Within ML-HSE, Cu2GaSr in Fm-3m, #225 is found to have an estimated band-gap energy of 0.00 eV. Within ML-r²SCAN+rVV10, the Pr2O2Se (01-11)/In4Sn3O12 (001) interface (remark: this method failed a lab check) is found to have a work of separation of 1.38 J/m². Within ML-r²SCAN, a-SiO2 with a Ru overlayer (remark: a learned potential made the glass; this method failed a lab check) is found to have an EWF of 4.39 eV. Within ML-r²SCAN+U, NdVO3 in P21/c is found to have an α_V/3 at 300 K of 8.0 ppm/K.